Learned estimates of DFT results for materials that may not exist

[ML-r2SCAN with HSE06 band edges] ZnS (110)–Sc3In interface (remark: this method failed a lab check): Schottky barrier Φn = 0.86 eV
[ML-r2SCAN with HSE06 band edges] Si (111)–Cu2As interface (remark: this method failed a lab check): Schottky barrier Φn = 0.52 eV
[ML-r2SCAN with HSE06 band edges] Mo3Os on 6H-SiC(000-1) (remark: this method failed a lab check): Schottky barrier Φn = 1.06 eV
[ML-r2SCAN with HSE06 band edges] GaN (0001)–ScSi interface (remark: this method failed a lab check): Schottky barrier Φn = 0.51 eV
[ML-r2SCAN with HSE06 band edges] Ge (100)–YAg interface (remark: this method failed a lab check): Schottky barrier Φn = 0.24 eV
[ML-r2SCAN with HSE06 band edges] Zr2Pd on InAlAs2(001) (remark: this method failed a lab check): Schottky barrier Φn = 0.41 eV
[ML-r2SCAN with HSE06 band edges] HfGe on CdTe(110) (remark: this method failed a lab check): Schottky barrier Φn = 0.09 eV
[ML-r2SCAN with HSE06 band edges] AlGaN2 (000-1)–AuPb2 interface (remark: this method failed a lab check): Schottky barrier Φn = 2.96 eV
[ML-r2SCAN with HSE06 band edges] AlN (000-1)–TaMoN interface (remark: this method failed a lab check): Schottky barrier Φn = 2.26 eV
[ML-r2SCAN with HSE06 band edges] AlGaSb2 (001)–TiPt8 interface (remark: this method failed a lab check): Schottky barrier Φn = 0.57 eV
[ML-r2SCAN with HSE06 band edges] YGe on H-terminated diamond(110) (remark: this method failed a lab check): Schottky barrier Φn = 4.17 eV
[ML-r2SCAN with HSE06 band edges] N-terminated diamond (100)–NbIr interface (remark: this method failed a lab check): Schottky barrier Φn = 3.40 eV
[ML-r2SCAN with HSE06 band edges] diamond (100)–CrB interface (remark: this method failed a lab check): Schottky barrier Φn = 4.27 eV
[ML-r2SCAN with HSE06 band edges] 4H-SiC (000-1)–TiPt3 interface (remark: this method failed a lab check): Schottky barrier Φn = 1.11 eV
[ML-r2SCAN with HSE06 band edges] AlGaN2 (10-10)–VGe2 interface (remark: this method failed a lab check): Schottky barrier Φn = 1.57 eV
[ML-r2SCAN with HSE06 band edges] GaAs (110)–CaGe interface (remark: this method failed a lab check): Schottky barrier Φn = 0.45 eV